Rough figures, taken from calculations and perturbed at random

approximate hybrid DFT (HSE06) run on indium gallium zinc oxide (space group P2/m), W–Zn complex (W_In–Zn_Ga), chemically ordered alloy (remark: W_In(+3) may not be converged) finished: binding energy of the complex (positive means attraction) for (W_In–Zn_Ga)•• from W_In••• + Zn_Ga′ = 1.08 eV